Surrogate-model predictions

ML-HSE06 predicts that the 1NN complex of a single Fe interstitial with Ta substituting for Hf in HfZrO4 (Pc) (an ordered alloy) (remark: shallow levels aren't counted) has a transition level below conduction band (0/-1) of 0.73 eV. ML-HSE06 gives the Sb_C substitutional defect directly beside Ca on the Si sublattice in 4H-SiC (remark: shallow levels aren't counted) an energy of the 0/-1 transition below the conduction band bottom of 1.62 eV. ML-HSE06 gives C on O's site next to interstitial O in monoclinic ZrO2 (remark: shallow levels aren't counted) a charge transition level (-2/-4) below the conduction band minimum of 1.31 eV. surrogate HSE06 predicts that a single Te atom replacing N paired with the Ti_Ga substitutional defect at nearest-neighbour distance in wurtzite GaN (remark: shallow levels aren't counted) has a depth of the +2/+1 level below the CBM of 1.1 eV.